Estimated by a model fitted to DFT

[surrogate r²SCAN+rVV10] I4/mmm In(110)/P4₁2₁2 TeO₂(100) junction (remark: this method failed a lab check: work of separation): W_sep = 0.76 J m⁻²
[surrogate r²SCAN+rVV10] P6₃/mmc V₂AlC(10-10)/I4/mmm SrGa₄(101) junction: W_sep = 1.77 J m⁻²